# Learned estimates of DFT results (not first-principles results)

[ML-r2SCAN+rVV10] Cs3Ca2Br7 in I4/mmm, #139: m_h* = 5.0 m_0
[ML-r2SCAN+rVV10] H8C13NOF3 in P-1, #2: m_h* = 7.4 m_0
[ML-r2SCAN+U] KV(HClO4)(ClO4)·2H2O in P1, #1: m_h* = 19.9 m_0
[ML-DFT (r2SCAN)] Cs2LiMn(CN)6 in Fm-3m: m_h* = 4.8 m_0
[ML-r2SCAN, averaged at 300 K, over all directions] In2CuAg10As3S16 in C2: average hole effective mass = 1.60 m_0
[ML-r2SCAN+rVV10] RbMg6Cd2P11 in P1, #1: m_h* = 1.33 m_0
[ML-r2SCAN+rVV10] Nd10H20N2ZnS4 in P21/c: m_h* = 1.51 m_0
[ML-DFT (r2SCAN)] Ca4MgCdH6F6 in P2_1/c, #14: m_h* = 2.04 m_0
[ML-DFT (r2SCAN)] Ca3TaAs3O in Pnma, #62: m_h* = 0.85 m_0
[ML-r2SCAN+rVV10] Rb4Hf2(O2)F10 in P4_322, #95: m_h* = 31.7 m_0
[ML-r2SCAN+rVV10] Tm2MgCS2 in P-3m1: m_h* = 0.56 m_0
[ML-r2SCAN+rVV10] K(NO3)2 in P2_1/c, #14: m_h* = 15.5 m_0